Machine-learning estimates, not calculations

We ran ML-HSE06 on Al on La's site next to Si on La's site in hexagonal La2O3 (P-3m1) and found that its binding energy (positive if they attract) (Al_La(0) + Si_La(-1) → Al_La–Si_La(-1)) is 0.33 eV.
When Ta on Zn's site next to Y on Ga's site in InGaZnO4 (P2/m) (an ordered alloy) is calculated with ML-HSE06, the binding energy (positive if they attract) (Fermi level at the conduction band's bottom) is 0.17 eV.